A fitted model's guesses (not calculations).

When Sr2H2AtBr (P4mm) is calculated with ML-r2SCAN+rVV10 shifted to the HSE06 gap, the refractive index at 589 nm is 2.09.

When K₂MgCdSb₂ (P4̄m2) is calculated with ML-r2SCAN+rVV10 shifted to the HSE06 gap, the refractive index at 589 nm is 3.46.

We ran ML-r2SCAN+rVV10 shifted to the HSE06 gap on Li₃Tl₃Pb₃Br₇Cl₅ (P1̄) and found that its refractive index at 589 nm is 2.13.

When Ni₃Fe₄(PO₄)₆ (P1̄) is calculated with ML-r2SCAN+U shifted to the HSE06 gap, the refractive index at 589 nm is 1.89.